Surrogate-model predictions for real and hypothetical materials (not calculations)

ML-r2SCAN meta-GGA run on Cs2BiSb in P2_12_12_1 finished: largest longitudinal e = 0.06 C/m²
ML-r2SCAN meta-GGA run on RhGa2N3 in Cmc21 finished: largest longitudinal e = 0.80 C/m²
ML-r2SCAN+U and HSE06 run on CuCoP2O7 in P1 finished: largest longitudinal e = 1.14 C/m²
ML-r2SCAN+U and HSE06 run on BaNi(CO3)F2 in P6_3 finished: largest longitudinal e = 0.20 C/m²
ML-r2SCAN meta-GGA run on Sr3SiO5 in R3m finished: largest longitudinal e = 0.74 C/m²
ML-r2SCAN meta-GGA run on Ta2RuPtSn2 in I-42d finished: largest longitudinal e = 0.99 C/m²
ML-r2SCAN meta-GGA run on Y9Mn2CdGaS19 in P6_3 finished: largest longitudinal e = 0.89 C/m²
ML-r2SCAN and HSE06 run on Mg2Bi2O5 in Pna2_1 finished: largest longitudinal e = 1.34 C/m²
ML-r2SCAN+rVV10 and r2SCAN run on Mg4ZnS5 in I-4m2 finished: largest longitudinal e = 0.33 C/m²
ML-r2SCAN+rVV10 and r2SCAN run on PoTe2Se2S in C2 finished: largest longitudinal e = 1.69 C/m²
ML-r2SCAN meta-GGA run on SnTiO4 in I4_1md finished: largest longitudinal e = 0.66 C/m²
ML-r2SCAN+U and PBEsol+U run on Co3MnS4 in P-43m finished: largest longitudinal e = 0.28 C/m²